At the ML-r2SCAN level, W2RhSi (Immm) shows an unscreened plasma frequency of 5.0 eV.

According to ML-r2SCAN, Mo2Cu3Zr3Hf3 (I4, no. 79) has an unscreened plasma frequency of 3.3 eV.

At the ML-r2SCAN level, AuY8Ge3Te4 (R3m, no. 160) shows an unscreened plasma frequency of 1.8 eV.

According to ML-r2SCAN, Zn2IrNiSr (R-3m, no. 166) has an unscreened plasma frequency of 3.7 eV.

At the ML-r2SCAN, from the Fermi surface level, GaFe3V (P4/mmm, no. 123) shows a directionally averaged Drude plasma energy of 3.7 eV.

According to ML-r2SCAN+rVV10, from the Fermi surface, Sb10O9F15 (P-3m1, no. 164) has a directionally averaged Drude plasma energy of 0.9 eV.

At the ML-r2SCAN level, IrRh2Cr (Amm2, no. 38) shows an unscreened plasma frequency of 4.8 eV.

According to ML-r2SCAN, CoHf4Si (P4/mcc, no. 124) has an unscreened plasma frequency of 2.6 eV.